# Learned estimates of DFT results for materials that may not exist (not simulated directly)

Calculations on TbMgCu3 in Pnma with ML-r2SCAN yield a plasma frequency of 3.90 eV.
With ML-r2SCAN, we obtain for NbFeCo in Imma a plasma frequency of 3.24 eV.
With ML-r2SCAN, we obtain for DyAgSi in P-62m a plasma frequency of 1.32 eV.
With ML-r2SCAN, we obtain for Mg2NiCu5 in P4/mmm a plasma frequency of 6.92 eV.